Estimates, from a fitted model

For each compound: ML-estimated coefficient of thermal conductivity [W/(m K)]; ML-estimated bulk modulus [GPa]
AgInSe2O8 = 1.92, 49
Na0.5GePb1.75S3.96Se0.04 = 0.59, 32
GaTl = 37.7, 40
P2ErPt2 = 16.6, 170
tetragonal Ba3Zr1.8Hf0.2S7 (No. 136) = 0.83, 64
Cs6Ni7S14 = 1.80, 21
Na3EuScSe4 = 1.44, 37
Fe4ScP12 = 9.5, 150